Estimates for ideal, clean interfaces

Calculations on tetragonal Ba2ZrO4 (001) on top of rock-salt CdO (100) with ML-estimated r2SCAN+rVV10 yield a work of separation of 0.79 J/m².